# Predictions of a model fitted to DFT for real and hypothetical materials (not simulated directly)

Mg4Pd2Ga5 [P2/m] / ML-r²SCAN / lowest plasma frequency 5.12 eV